ML-r2SCAN gives orthorhombic Sc7Ga2Te2 (Imm2) a longitudinal speed of sound of 5.2 km/s.

ML-r2SCAN predicts that orthorhombic SrGa10In2 (Fmmm) has a longitudinal speed of sound of 3.2 km/s.

ML-r2SCAN gives hexagonal CaCu2Zn3 (P6/mmm) a longitudinal speed of sound of 4.7 km/s.

ML-r²SCAN+U predicts that rhombohedral YGa2NiO6 (R3) has a longitudinal speed of sound of 6.8 km/s.

ML-r2SCAN predicts that Cr4AuRh3 (Pmmm) has a longitudinal speed of sound of 5.2 km/s.

ML-r2SCAN predicts that tetragonal Mg14ScAgMo14W (P4/mmm) has a longitudinal speed of sound of 5.3 km/s.

ML-r2SCAN gives tetragonal Ag2AlBS4 (I-4) a longitudinal speed of sound of 5.2 km/s.

ML-r2SCAN gives cubic ThSn3 (Pm-3m) a longitudinal speed of sound of 3.4 km/s.

ML-r2SCAN gives tetragonal Au2MgGa2 (P4/mbm) a longitudinal speed of sound of 3.6 km/s.

ML-r2SCAN gives triclinic Bi8VSb7O32 (P-1) a longitudinal speed of sound of 5.0 km/s.

ML-r2SCAN gives cubic NbCo2Zn (Fm-3m) a longitudinal speed of sound of 5.9 km/s.

ML-r²SCAN+rVV10 predicts that Ba2HgCrO6 (P-1) has a longitudinal speed of sound of 3.3 km/s.

ML-r2SCAN gives rhombohedral BaCaSn4 (R-3m) a longitudinal speed of sound of 3.6 km/s.

ML-r2SCAN predicts that rhombohedral Sc4RhZn2Mg (R-3m) has a longitudinal speed of sound of 5.3 km/s.

ML-r2SCAN predicts that Ca6La3CuPd4 (C2/m) has a longitudinal speed of sound of 3.4 km/s.

ML-r2SCAN predicts that hexagonal Ti4ZnSnN2 (P-6m2) has a longitudinal speed of sound of 6.8 km/s.

ML-r2SCAN gives tetragonal Ag2RuF6 (P4_2/mnm) a longitudinal speed of sound of 3.4 km/s.

ML-r²SCAN+U gives orthorhombic DyCrS3 (Pnma) a longitudinal speed of sound of 5.4 km/s.

ML-r2SCAN predicts that orthorhombic K4LaZr2TaBi2O15 (Imma) has a longitudinal speed of sound of 6.4 km/s.

ML-r2SCAN predicts that rhombohedral Sc12Ti3Fe5Ni3Be (R3m) has a longitudinal speed of sound of 5.4 km/s.

ML-r2SCAN predicts that monoclinic Ca3Ag2Ge4 (C2/m) has a longitudinal speed of sound of 4.4 km/s.

ML-r2SCAN predicts that tetragonal Co2PtSn (I-4m2) has a longitudinal speed of sound of 4.5 km/s.

ML-r²SCAN+rVV10 predicts that YPS4 (P-1) has a longitudinal speed of sound of 3.7 km/s.

ML-r2SCAN gives monoclinic ZrMnAgIr3 (Pm) a longitudinal speed of sound of 4.6 km/s.